Values estimated by a neural network for materials that may not exist.

## glassy Ca0.47La0.35Zr0.18O1.355
ML-r2SCAN+rVV10 results
remark: a learned potential made the glass
ΔE_f: -3.43 eV atom⁻¹

## RhSb contact on β-Ga2O3 (100)
ML-r2SCAN results
energy per unit interface area: 1.49 J/m2

## glassy Ga0.1Si0.19Te0.71
an ML model of a learned potential results
mass per unit volume: 4.72 g cm⁻³

## orthorhombic K2PtS2 (001) contacted by D022 NbGa3 (101)
ML-r2SCAN+rVV10 with HSE06 band edges results
remark: this method failed a lab check
barrier height Φ_Bn: 0.96 eV

## YPaO4 (space group C2/m)
ML-r2SCAN results
r2SCAN-calculated ε_inf: 4.92

## La5Mn5O16 (space group P1)
ML-HSE06 results
estimated electronic band gap: 0.42 eV

## YMn4S8 (space group R-3m)
ML-r2SCAN results
shear modulus G: 29.0 GPa

## Cs4Mn2PdF12 (space group I41/amd), at 300 K
ML-r2SCAN+U results
κ_L (isotopically pure): 0.69 W/m·K